| Compound | Space group | Method | Remark | Result |
|---|---|---|---|---|
| Y2OSe2 | P2_1/c, #14 | ML-r2SCAN and HSE06 | - | optical dielectric constant 6.05 |
| a-Hf0.9Ti0.1O2/GaN heterojunction | - | ML-r2SCAN with hybrid band edges | a learned potential made the glass; this method failed a lab check | conduction band offset (Hf0.9Ti0.1O2 relative to GaN) 1.55 eV |